Machine-learning estimates, not calculations

We ran surrogate hybrid DFT (HSE06) on the As_Te-Cl_Te associate in sphalerite ZnTe and found that its complex binding energy (neutral pair from neutral constituents, > 0 is attractive) is 2.59 eV.

We ran ML-hybrid DFT (HSE06) on the P_O-Coᵢ associate in hexagonal La₂O₃ [No. 164] and found that its complex binding energy (P_O¹⁺ + Coᵢ²⁺ -> (P_O-Coᵢ)³⁺, > 0 is attractive) is 0.52 eV.

We ran surrogate hybrid DFT (HSE06) on the Ga_Mo-Hf_Mo associate in 2H-MoS₂ and found that its complex binding energy (E_F at the VBM, > 0 is attractive) is 0.42 eV.

We ran ML-DFT (r2SCAN) on Hf migration by the interstitial mechanism in WS2 [P63/mmc] (bulk 2H, charge +2) and found that its migration barrier is 1.6 eV.

When the Zr–vacancy pair moving on the N sublattice in TaN [No. 187] (WC-type) is calculated with ML-estimated DFT (r2SCAN), the migration barrier is 4.87 eV.

We ran ML-hybrid DFT (HSE06) on the B_Si-Pd_Si associate in zinc blende Si₀.₅Ge₀.₅ (ordered alloy) and found that its complex binding energy (E_F at the CBM, > 0 is attractive) is -0.25 eV.

We ran surrogate hybrid DFT (HSE06) on the Be_Ti-Y_Ti associate in anatase TiO₂ [No. 141] and found that its complex binding energy (Be_Ti⁰ + Y_Ti⁰ -> (Be_Ti-Y_Ti)⁰, > 0 is attractive) is 1.13 eV.

When the Nb_Si-Oᵢ associate in beta-Si₃N₄ is calculated with surrogate hybrid DFT (HSE06), the complex binding energy (Nb_Si¹⁻ + Oᵢ²⁻ -> (Nb_Si-Oᵢ)³⁻, > 0 is attractive) is 0.11 eV.

We ran estimated DFT (r2SCAN) on Baᵢ migration in GeO₂ [No. 152] (α-quartz, doubly positive) and found that its migration barrier is 0.41 eV.

When the Ge_Y-P_Y associate in bixbyite Y₂O₃ is calculated with ML-estimated hybrid DFT (HSE06), the complex binding energy (E_F at midgap, > 0 is attractive) is 0.51 eV.

When Cr migration by the vacancy mechanism in TiC [Fm-3m] (rock-salt, on Ti's site, paired with a vacancy of Ti) is calculated with ML-DFT (r2SCAN), the migration barrier is 5.21 eV.

We ran surrogate hybrid DFT (HSE06) on the Ge_Mg-Cuᵢ associate in B1 MgO (remark: shallow levels aren't counted) and found that its transition level ε(2-/3-) measured from the VBM is 6.38 eV.

We ran ML-hybrid DFT (HSE06) on the C_O-Ta_Sn associate in tetragonal rutile SnO₂ and found that its complex binding energy (neutral pair from neutral constituents, > 0 is attractive) is 1.17 eV.

When vanadium migration by the interstitial mechanism in AlAs [F-43m] (zinc-blende, charge +2) is calculated with estimated DFT (r2SCAN), the migration barrier is 1.66 eV.

We ran estimated hybrid DFT (HSE06) on the In_Si-Si_Hf associate in hafnon (HfSiO₄) and found that its complex binding energy (neutral pair from neutral constituents, > 0 is attractive) is 1.32 eV.

We ran ML-DFT (r2SCAN) on Cuᵢ migration in BN [No. 194] (hexagonal, singly negative) and found that its migration barrier is 0.14 eV.